formula, space group, case, theory, remark, energy of formation for net charge -1 with the electron chemical potential at the VBM [eV]
AgTeO3F, "P21, #4", "F on the O site (F_O), growth conditions giving the lowest defect formation energy", ML-r2SCAN with HSE06 band edges, further charges may be stable, 2.1
ordered Ga0.5Al0.5Sb, "R3m, #160", "C on the Sb site (C_Sb), growth conditions giving the lowest defect formation energy", ML-r2SCAN+rVV10 with HSE06 band edges, further charges may be stable, 2.2
Ca5Al6O14, "P21/c, #14", "Mg on the Al site (Mg_Al), growth conditions giving the lowest defect formation energy", ML-r2SCAN with HSE06 band edges, further charges may be stable, 3.5
ordered BeTe0.6Se0.4, "I-4m2, #119", "N on the Se site (N_Se), growth conditions giving the lowest defect formation energy", ML-r2SCAN with HSE06 band edges, further charges may be stable, 2.6
YPdSb, "F-43m, #216", "vacancy on the Y sublattice (V_Y), growth conditions giving the lowest defect formation energy", ML-r2SCAN with HSE06 band edges, further charges may be stable, 1.6
MgSnSb2, "I-42d, #122", "Te on the Sb site (Te_Sb), growth conditions giving the lowest defect formation energy", ML-r2SCAN+rVV10 with HSE06 band edges, further charges may be stable, 2.2
Zn2As2O7, "C2/c, #15", "interstitial H (H_i), growth conditions giving the lowest defect formation energy", ML-r2SCAN with HSE06 band edges, further charges may be stable, 4.7
Sn2B2O5, "P-1, #2", "interstitial H (H_i), growth conditions giving the lowest defect formation energy", ML-r2SCAN with HSE06 band edges, further charges may be stable, 3.6
Lu3Ga5O12 garnet, -, "Rh on the Ga site (Rh_Ga), growth conditions giving the lowest defect formation energy", ML-r2SCAN with HSE06 band edges, further charges may be stable, 5.1
LaY7O12, C2/c, "Zr on La's site, in the growth that favours it most", ML-r2SCAN with HSE06 band edges, further charges may be stable, 6.1
CuZn2GaSe4, "I-42m, #121", "interstitial H (H_i), growth conditions giving the lowest defect formation energy", ML-r2SCAN with HSE06 band edges, further charges may be stable, 3.5
BaTl2O4, P21/c, "N on O's site, in the growth that favours it most", ML-r2SCAN with HSE06 band edges, further charges may be stable, 5.4
AsO2, Pnma, "interstitial H, in the growth that favours it most", ML-r2SCAN+rVV10 with HSE06 band edges, further charges may be stable, 4.6
SrNbSbO6, "P-31c, #163", "S on the O site (S_O), growth conditions giving the lowest defect formation energy", ML-r2SCAN with HSE06 band edges, further charges may be stable, 6.3
SiSeS, "Cmmm, #65", "Al on the Si site (Al_Si), growth conditions giving the lowest defect formation energy", ML-r2SCAN+rVV10 with HSE06 band edges, further charges may be stable, 1.8
delta-SrSiO3, -, "interstitial H (H_i), growth conditions giving the lowest defect formation energy", ML-r2SCAN with HSE06 band edges, further charges may be stable, 6.4
Fr2Ni3S4, "P63/mmc, #194", "Cl on the S site (Cl_S), growth conditions giving the lowest defect formation energy", ML-r2SCAN+rVV10 with HSE06 band edges, further charges may be stable, 3.9
Al2GeS4, "Pnma, #62", "Al on the Ge site (Al_Ge), growth conditions giving the lowest defect formation energy", ML-r2SCAN with HSE06 band edges, further charges may be stable, 3.7
smirnite (Bi2O2(TeO3)), -, "Cl on the O site (Cl_O), growth conditions giving the lowest defect formation energy", ML-r2SCAN+rVV10 with HSE06 band edges, further charges may be stable, 4.6
BaY2Si2O7F2, "P-1, #2", "Zr on the Y site (Zr_Y), growth conditions giving the lowest defect formation energy", ML-r2SCAN with HSE06 band edges, further charges may be stable, 7.7
BiAlO3, "R3c, #161", "interstitial H (H_i), growth conditions giving the lowest defect formation energy", ML-r2SCAN with HSE06 band edges, further charges may be stable, 6.2
CsCeTe4, "P4/nbm, #125", "N on the Te site (N_Te), growth conditions giving the lowest defect formation energy", ML-r2SCAN+rVV10 with HSE06 band edges, further charges may be stable, 4.1
ordered MgSn0.5Si0.5P2, "I-4, #82", "Si on the Sn site (Si_Sn), growth conditions giving the lowest defect formation energy", ML-r2SCAN with HSE06 band edges, further charges may be stable, 3.2
Ag2MgSnS4, "I-42m, #121", "F on the S site (F_S), growth conditions giving the lowest defect formation energy", ML-r2SCAN+rVV10 with HSE06 band edges, further charges may be stable, 2.8
CsSb(PO4)2, "P-3, #147", "Cl on the O site (Cl_O), growth conditions giving the lowest defect formation energy", ML-r2SCAN with HSE06 band edges, further charges may be stable, 5.8
Ge4Te3O, "P-1, #2", "vacancy on the O sublattice (V_O), growth conditions giving the lowest defect formation energy", ML-r2SCAN+rVV10 with HSE06 band edges, further charges may be stable, 1.5
BaLaAuTeSe2, "Cmcm, #63", "Mg on the La site (Mg_La), growth conditions giving the lowest defect formation energy", ML-r2SCAN+rVV10 with HSE06 band edges, further charges may be stable, 1.4
ordered CuGaTe0.5S1.5, "C2, #5", "N on the S site (N_S), growth conditions giving the lowest defect formation energy", ML-r2SCAN with HSE06 band edges, further charges may be stable, 2.6
Al2CS, "P-4m2, #115", "Mg on the Al site (Mg_Al), growth conditions giving the lowest defect formation energy", ML-r2SCAN with HSE06 band edges, further charges may be stable, 3.7
Pb3ZrTi2O9, "Pmm2, #25", "interstitial H (H_i), growth conditions giving the lowest defect formation energy", ML-r2SCAN with HSE06 band edges, further charges may be stable, 4.8
weberite-type Y3TaO7, "C2221, #20", "F on the O site (F_O), growth conditions giving the lowest defect formation energy", ML-r2SCAN with HSE06 band edges, further charges may be stable, 5.1
BiB3O6, P21/c, "Ge on B's site, in the growth that favours it most", ML-r2SCAN with HSE06 band edges, further charges may be stable, 6.2